Rough figures, taken from calculations and perturbed at random

Q: What does approximate HSE06 give for Ca on Al's site next to Zr on Al's site in wurtzite AlN?
A: The association energy for Ca_Al(0) + Zr_Al(+1) → Ca_Al–Zr_Al(+1) is 0.26 eV.

Task: estimate the approximate HSE06 result for the Ga_Si-P_C pair in 4H-SiC.
Answer: neutral-state association energy 3.36 eV

Task: estimate the approximate HSE06 result for a V_O vacancy paired with a V_Zr vacancy in baddeleyite (ZrO2) (remark: the host may rearrange around v_O–v_Zr(+1); the host may rearrange around v_Zr(-1); v_Zr can rearrange into a lower defect).
Answer: binding energy of the pair in charge state +1 1.5 eV

Q: What does approximate HSE06 give for the Ge_C substitutional defect immediately neighbouring one O atom in place of a host C atom in cubic diamond (C)?
A: The energy released by the reaction Ge_C(0) + O_C(+2) → Ge_C–O_C(+2) is 2.25 eV.

Q: What does approximate HSE06 give for substitutional Se on the Si site and one N atom in place of a host Si atom side by side in diamond cubic Si [Fd-3m]?
A: The binding energy (positive if they attract) (N_Si(0) + Se_Si(+1) → N_Si–Se_Si(+1)) is 2.37 eV.

Task: estimate the approximate HSE06 result for a complex of N replacing an O atom and a vacancy on the O site in θ-Al2O3.
Answer: neutral-state association energy 1.86 eV

Q: What does approximate HSE06 give for the Zr_Hf-Zr_Hf complex in monoclinic HfO2?
A: The binding energy (positive if they attract) (Fermi level at the conduction band's bottom) is -0.12 eV.

Q: What does approximate HSE06 give for the Hf_In-Li_Zn complex in InGaZnO4 [P2/m] (an ordered alloy)?
A: The complex binding energy, Hf_In(+1) + Li_Zn(-1) → Hf_In–Li_Zn(0) is 0.26 eV.

Task: estimate the approximate HSE06 result for the Al_Hf-C_O pair in HfZrO4 [Pc] (an ordered alloy) (remark: the host may rearrange around Al_Hf–C_O(+5); Al_Hf–C_O(+5) may not be converged; the host may rearrange around Al_Hf(+1); the host may rearrange around C_O(+6); C_O(+6) may not be converged).
Answer: binding energy (Fermi level at the host's own trapped hole's level) 2.16 eV

Q: What does approximate HSE06 give for Cl replacing a S atom beside substitutional Ag on the Zn sublattice in cubic ZnS?
A: The pair binding energy (Ag_Zn(-1) + Cl_S(+1) → Ag_Zn–Cl_S(0)) is 0.72 eV.

Q: What does approximate HSE06 give for N on Se's site next to a vacancy of Se in zinc-blende ZnSe [F-43m]?
A: The binding energy of the complex formed via N_Se(-1) + v_Se(+2) → N_Se–v_Se(+1) is 0.97 eV.

Task: estimate the approximate HSE06 result for a single Y atom replacing Hf adjacent to Y on the Hf sublattice in HfSiO4 [I41/amd].
Answer: binding energy (positive if they attract) (Y_Hf(-1) + Y_Hf(-1) → Y_Hf–Y_Hf(-2)) 0.07 eV

Q: What does approximate HSE06 give for a complex of substitutional Cl on the Te sublattice and an In_Cd substitution in zinc-blende CdTe [F-43m]?
A: The binding energy for Cl_Te(+1) + In_Cd(+1) → Cl_Te–In_Cd(+2) is -0.5 eV.

Q: What does approximate HSE06 give for Ca on Ga's site next to Fe on Ga's site in wurtzite GaN?
A: The binding energy at E_F = the valence band's top is 0.1 eV.

Task: estimate the approximate HSE06 result for the C_O-H_i complex in low quartz (SiO2).
Answer: binding energy of the complex formed via C_O(-1) + H_i(+1) → C_O–H_i(0) 4.92 eV

Task: estimate the approximate HSE06 result for the 1NN complex of an extra H atom between lattice sites with a single Cd atom replacing Ga in zinc-blende GaP.
Answer: binding energy in the neutral charge state 2.23 eV